Estimates for ideal, clean interfaces

{"formula": "Fm-3m ScS(100) on Pm-3m AuZn(111)", "xc": "ML-estimated r2SCAN+rVV10", "W_sep [J m-2]": 1.39}
{"formula": "hexagonal LaCu2(0001)/A15 W(111) interface", "xc": "ML-estimated r2SCAN+rVV10", "W_sep [J m-2]": 4.72}
{"formula": "B2 ThTe(110)/trigonal CaI2(0001) interface", "xc": "ML-estimated r2SCAN+rVV10", "remark": "this method failed a lab check: work of separation", "W_sep [J m-2]": 0.36}
{"formula": "Ta(110) deposited on Pd-ended PdCoO2(0001)", "xc": "ML-estimated r2SCAN+rVV10", "remark": "this method has passed no lab check, and failed one on pairs that react", "W_sep [J m-2]": 6.02}
{"formula": "cubic Nb3Ge(110)/cubic YZn(100) interface", "xc": "ML-estimated r2SCAN+rVV10", "W_sep [J m-2]": 3.48}
{"formula": "cubic PbS(100)/monoclinic XeF3(11-1) interface", "xc": "ML-estimated r2SCAN+rVV10", "W_sep [J m-2]": 1.16}
{"formula": "β-Co(100)/orthorhombic Ag3Sn(001) interface", "xc": "ML-estimated r2SCAN+rVV10", "W_sep [J m-2]": 2.6}
{"formula": "P-6m2 WN(10-10) on P6/mmm TaB2(10-12)", "xc": "ML-estimated r2SCAN+rVV10", "W_sep [J m-2]": 2.34}
{"formula": "P-6m2 NbN(10-11) on R-3m Bi4Se3(0001)", "xc": "ML-estimated r2SCAN+rVV10", "W_sep [J m-2]": 2.55}
{"formula": "cubic VH2(110)/tetragonal Mo2N(001) interface", "xc": "ML-estimated r2SCAN+rVV10", "W_sep [J m-2]": 3.23}
{"formula": "V(110) deposited on Co-ended CoSi(111)", "xc": "ML-estimated r2SCAN+rVV10", "remark": "this method has passed no lab check, and failed one on pairs that react", "W_sep [J m-2]": 4.68}
{"formula": "Pm-3m TiRu(110) on Fddd SrN6(001)", "xc": "ML-estimated r2SCAN+rVV10", "remark": "this method failed a lab check: work of separation", "W_sep [J m-2]": 1.9}
{"formula": "cubic TaN(100)/tetragonal RuIn3(001) interface", "xc": "ML-estimated r2SCAN+rVV10", "remark": "this method failed a lab check: work of separation", "W_sep [J m-2]": 1.77}
{"formula": "Fm-3m Pb(100) on R-3c IrF3(10-14)", "xc": "ML-estimated r2SCAN+rVV10", "remark": "this method failed a lab check: work of separation", "W_sep [J m-2]": 2.44}
{"formula": "tetragonal Mo2N(100)/cubic GaAs(110) interface", "xc": "ML-estimated r2SCAN+rVV10", "remark": "this method failed a lab check: work of separation", "W_sep [J m-2]": 1.64}
{"formula": "hexagonal Hf(0001)/cubic PbSe(100) interface", "xc": "ML-estimated r2SCAN+rVV10", "remark": "this method failed a lab check: work of separation", "W_sep [J m-2]": 2.67}
{"formula": "P63/mmc YSF(0001) on Pnnm Bi2O2S(021)", "xc": "ML-estimated r2SCAN+rVV10", "W_sep [J m-2]": 0.97}
{"formula": "hexagonal MoN(10-10)/monoclinic CoGe(001) interface", "xc": "ML-estimated r2SCAN+rVV10", "W_sep [J m-2]": 2.98}
{"formula": "trigonal Ta2C(10-10)/hexagonal NbB2(0001) interface", "xc": "ML-estimated r2SCAN+rVV10", "W_sep [J m-2]": 5.85}
{"formula": "cubic HfC(100)/trigonal CaMg2Sb2(0001) interface", "xc": "ML-estimated r2SCAN+rVV10", "remark": "this method failed a lab check: work of separation", "W_sep [J m-2]": 0.92}
{"formula": "Ni(001) on ZrO2(001) (tetragonal zirconia structure)", "xc": "ML-estimated r2SCAN+rVV10", "remark": "this method failed a lab check: a work of adhesion's change between two substrates", "W_sep [J m-2]": 1.71}
{"formula": "cubic CoAl(100)/orthorhombic Ni2Si(101) interface", "xc": "ML-estimated r2SCAN+rVV10", "W_sep [J m-2]": 5.03}
{"formula": "Re(0001) on YTaO4(010) (M′-fergusonite structure)", "xc": "ML-estimated r2SCAN+rVV10", "remark": "this method failed a lab check: a work of adhesion's change between two substrates", "W_sep [J m-2]": 0.83}
{"formula": "Im-3m W(100) on Fd-3m LaRu2(110)", "xc": "ML-estimated r2SCAN+rVV10", "W_sep [J m-2]": 5.62}
{"formula": "orthorhombic Sb2S3(101)/cubic FeS2(100) interface", "xc": "ML-estimated r2SCAN+rVV10", "W_sep [J m-2]": 0.49}
{"formula": "rhombohedral MgCN2(01-12)/trigonal SiO2(01-11) interface", "xc": "ML-estimated r2SCAN+rVV10", "W_sep [J m-2]": 0.84}
{"formula": "Pmmn Cu3Sn(021) on Pm-3m Ti3InN(100)", "xc": "ML-estimated r2SCAN+rVV10", "W_sep [J m-2]": 2.63}
{"formula": "cubic HoTe(100)/B1 TbTe(100) interface", "xc": "ML-estimated r2SCAN+rVV10", "W_sep [J m-2]": 1.14}
{"formula": "hexagonal TaSi2(10-11)/cubic BP(110) interface", "xc": "ML-estimated r2SCAN+rVV10", "remark": "this method failed a lab check: work of separation", "W_sep [J m-2]": 2.35}
{"formula": "CaF2-type NiSi2(111)/CuAu-I-type MnPt(110) interface", "xc": "ML-estimated r2SCAN+rVV10", "W_sep [J m-2]": 3.19}
{"formula": "La(111) on WO3(010) (monoclinic tungsten trioxide structure)", "xc": "ML-estimated r2SCAN+rVV10", "remark": "this method failed a lab check: a work of adhesion's change between two substrates", "W_sep [J m-2]": 3.11}
{"formula": "α-Ti2Se(110)/monoclinic Ga2Se3(010) interface", "xc": "ML-estimated r2SCAN+rVV10", "remark": "this method failed a lab check: work of separation", "W_sep [J m-2]": 2.42}